K0.5Ag0.5Ta0.5Nb0.5O3/AgTaxNb1−xO3 (x = 0.25), pseudomorphic on LaAlO3(001) by an ML model of a dielectric-dependent hybrid+SOC (remark: this method failed a lab check) => E_c(AgTa0.25Nb0.75O3) - E_c(K0.5Ag0.5Ta0.5Nb0.5O3) -0.2 eV
β-Al0.75In0.25GaO3/β-Al1.5Ga0.5O3 on β-Ga2O3(001) by an ML model of a dielectric-dependent hybrid+SOC (remark: this method failed a lab check) => E_c(β-Al1.5Ga0.5O3) - E_c(β-Al0.75In0.25GaO3) 0.8 eV